Neural-network predictions for real and hypothetical materials:

C12H8N2O9P2AsZn2 (space group P-1) by ML-r²SCAN+rVV10 -> effective mass of electrons 11 m_e
Y6MoO12 (space group No. 148) by ML-DFT (r2SCAN) -> ε(0) 28